Machine-learning estimates, not calculations

Crystal; Theory; Remark; W_sep [J m-2]
I4/mmm In(101) on Pm-3m LaPd3(111); ML-predicted r2SCAN+rVV10; -; 2.11
hexagonal NbSi₂ (101̄0) grown on cubic LaMg (100); ML-predicted r2SCAN+rVV10; -; 3.24
cubic TiN (100) grown on cubic TbNiSb (100); ML-predicted r2SCAN+rVV10; this method failed a lab check: work of separation; 1.56
cubic NbN (100) grown on tetragonal Bi₂MgO₆ (100); ML-predicted r2SCAN+rVV10; this method failed a lab check: work of separation; 4.49
cubic YbIn (110) grown on cubic GaN (110); ML-predicted r2SCAN+rVV10; this method failed a lab check: work of separation; 1.78
monoclinic MoTe₂ (001) grown on tetragonal Fe₂B (001); ML-predicted r2SCAN+rVV10; -; 1.59
orthorhombic MgSiN₂ (100) grown on rhombohedral Y₆WO₁₂ (011̄2); ML-predicted r2SCAN+rVV10; -; 2.01
cubic HfMo₂ (100) grown on hexagonal Ta₂GaC (0001); ML-predicted r2SCAN+rVV10; -; 4.93
tetragonal Ti₂N (210) grown on monoclinic Co₂Al₉ (101); ML-predicted r2SCAN+rVV10; -; 3.82
cubic LaNi₂ (100) grown on hexagonal Cd (0001); ML-predicted r2SCAN+rVV10; -; 1.9
I4/mcm Zr2Si(001) on Fm-3m NaI(110); ML-predicted r2SCAN+rVV10; this method failed a lab check: work of separation; 0.83
cubic Ar (110) grown on cubic ZnTe (110); ML-predicted r2SCAN+rVV10; -; 0.12
Pm-3m YAg(110) on Cmcm VB(010); ML-predicted r2SCAN+rVV10; -; 3.3
R-3m PtCoO2(01-12) on P21/m ZrTe3(001); ML-predicted r2SCAN+rVV10; -; 0.87
tetragonal Sn (110) grown on orthorhombic CsO (011); ML-predicted r2SCAN+rVV10; this method failed a lab check: work of separation; 0.35
Pm-3m LiTl(100) on I4/mmm Pt2Si(101); ML-predicted r2SCAN+rVV10; -; 2.43
hexagonal Ti (0001) grown on orthorhombic FeAl₆ (111); ML-predicted r2SCAN+rVV10; -; 3.79
Pm-3m TiRu(100) on P-4m2 Ga2AsP(100) [zincblende (110)]; ML-predicted r2SCAN+rVV10; this method failed a lab check: work of separation; 3.37
cubic TbZn (100) grown on cubic KZnF₃ (100); ML-predicted r2SCAN+rVV10; this method failed a lab check: work of separation; 2.9
Cmmm Nb5B6(010) on P-4m2 InGaP2(112) [zincblende (110)]; ML-predicted r2SCAN+rVV10; this method failed a lab check: work of separation; 3.05
hexagonal PdTe (101̄1) grown on cubic Cu (111); ML-predicted r2SCAN+rVV10; -; 1.86
tetragonal TiAl (101) grown on cubic Al (100); ML-predicted r2SCAN+rVV10; -; 3.04
orthorhombic TiGe₂ (111) grown on orthorhombic GeSe (100); ML-predicted r2SCAN+rVV10; this method failed a lab check: work of separation; 0.48
cubic Co₂FeAl (100) grown on tetragonal AlInP₂ (100) [zincblende (110)]; ML-predicted r2SCAN+rVV10; this method failed a lab check: work of separation; 3.01